Estimates from a network trained on simulations for materials that may not exist (not simulated directly):

With ML-DFT (r2SCAN), we obtain for TiMg5Si [Cmcm, #63] a formation energy of -0.07 eV/atom.
With ML-r2SCAN+rVV10, we obtain for 1L-SnS in contact with Zr(0001) an unrelaxed W_sep of 4.71 J/m2.